crystal; space group; system; method; remark; result
nickel lead selenide Ni2PbSe3; Fdd2, orthorhombic; -; ML-DFT-HSE06; -; estimated E_gap 0.1 eV
amorphous Si86Y10B4 oxide; -; -; ML-r2SCAN+rVV10; a learned potential made the glass; elastic modulus 65 GPa
Sr2GeO4; P4122, tetragonal; Sr vacancy (v_Sr) diffusion, ion charge: 2, path: the easiest; ML-r2SCAN on a learned potential's paths; -; migration energy 1.0 eV
β-(InxGa1−x)2O3 (x = 0.125)/β-Al1.25In0.25Ga0.5O3 heterostructure (substrate: β-Al0.75In0.25GaO3(−201)); -; -; an ML model of a dielectric-dependent hybrid + spin-orbit coupling; this method failed a lab check; hole barrier from β-In0.25Ga1.75O3 into β-Al1.25In0.25Ga0.5O3 0.3 eV
rhombohedral AlF3(11-20)/orthorhombic ZrGeTe4(010) heterointerface; -; -; ML-r2SCAN+rVV10 with HSE06 band edges; -; hole barrier from AlF3 into ZrGeTe4 -7.2 eV
sodium lithium palladium fluoride NaLiPdF6; P42nm, tetragonal; (110) facet; ML-DFT-r2SCAN; -; surface energy γ 0.4 J/m²
potassium copper vanadium sulfide K2CuVS4; Fddd, orthorhombic; missing S atom, at the defect's most favorable μ limit; ML-r2SCAN with HSE06 band edges; further charges may be stable; formation energy (E_F = E_g/2) 2.1 eV
(10-11) intermetallic FePd2Ag surface; R3m, rhombohedral; -; ML-DFT-r2SCAN; -; work function φ 4.5 eV
amorphous SiO2/HfO2 interface modified by an oxide layer of 50 at.% Lu and 50 at.% Mo on a cation basis; -; -; ML-DFT-r2SCAN; "a learned potential made the glass; this method failed a lab check; the HfO2 is largely crystalline"; Vth change -0.12 V
amorphous 90.1HfO2–9.9B2O3 (mol%); -; -; ML-r2SCAN with HSE06's shift; "a learned potential made the glass; this method failed a lab check"; estimated Tauc gap 5.6 eV
copper magnesium oxide CuMg5O6; C2/m, monoclinic; at T = 300 K; ML-DFT-r2SCAN; -; isotopically pure lattice thermal conductivity 15 W m-1 K-1
(001) PbCl2F2 surface; Cmcm, orthorhombic; -; ML-r2SCAN+rVV10; -; ionization potential (IP) 8.7 eV
Tl2Bi3Se3I5; R3m; -; ML-r2SCAN+rVV10; -; estimated E_gap 1.2 eV
CuCdVSe3; I-42d; (110) surface; ML-r2SCAN+rVV10; -; ionization potential (IP) 5.1 eV
Bi2Te2Se; R-3m, rhombohedral; Te antisite on the Bi site; ML-r2SCAN+rVV10 with HSE06 band edges; further charges may be stable; (0/+) level relative to the valence band maximum 0.7 eV
trigonal Ti6O(10-10)/trigonal SrMg2As2(10-11); -; -; ML-r2SCAN+rVV10 with HSE06 band edges; this method failed a lab check; barrier height Φ_Bn 0.3 eV
double-layer LiFeH2S6; -; -; ML-r2SCAN+rVV10; this method failed a lab check; work of adhesion (W_ad) 0.29 J/m²
PdPbCl2F2; P4mm; -; ML-DFT-HSE06; -; estimated E_gap 2.3 eV
Sc12Ag10GeMo9Ir2; P3m1, trigonal; -; ML-DFT-r2SCAN; -; bulk elastic modulus 125 GPa
GaAs0.875Sb0.125/Al0.4375Ga0.5625As0.1875P0.8125 on GaSb(001); -; -; ML-HSE06 + spin-orbit coupling; this method failed a lab check; electron barrier from GaAs0.875Sb0.125 into Al0.4375Ga0.5625As0.1875P0.8125 0.3 eV
amorphous Al0.67Ba0.33O1.073N0.175; -; -; ML-r2SCAN+rVV10; a learned potential made the glass; elastic modulus 83 GPa
Fm-3m Ag(100) on R-3m Ca2PI(0001); -; -; ML-r2SCAN+rVV10 with HSE06 band edges; this method failed a lab check; barrier height Φ_Bn 0.8 eV
tetragonal MoO2(100)/rhombohedral CuAlO2(01-12); -; -; ML-r2SCAN+rVV10 with HSE06 band edges; this method failed a lab check; barrier height Φ_Bn 2.5 eV
strontium palladium phosphide SrPd3P; Cm, monoclinic; -; ML-DFT-r2SCAN; -; bulk elastic modulus 102 GPa